These calculated values have been blurred a little, so none is exact

| formula | system | method | result |
|---|---|---|---|
| wurtzite GaN | substitutional C on the Ga site directly beside substitutional In on the Ga site | approximate HSE06 | binding energy (positive if they attract) (C_Ga(+1) + In_Ga(0) → C_Ga–In_Ga(+1)) 0.38 eV |
| c-Si | nearest-neighbour configuration of Cr at an interstitial site and Sn at a site normally held by Si | approximate HSE06 | binding energy (positive if they attract) (Fermi level at mid-gap) -0.21 eV |